Surrogate-model predictions

| formula | functional | remark | work of separation [J/m²] |
|---|---|---|---|
| Pm-3n V3Ge(110) on Pnma CaSnO3(001) | estimated r2SCAN+rVV10 | this method failed a lab check: work of separation | 3.97 |